Surrogate-model predictions

Task: estimate the ML-estimated HSE06 hybrid DFT result for antisite carbon on the silicon sublattice adjacent to substitutional titanium on the carbon site ($\mathrm{C_{Si}}$–$\mathrm{Ti_{C}}$) in 4H-carborundum.
Answer: binding energy E$_{b}$ (> 0 is attractive) for neutral pair from neutral constituents 1.77 eV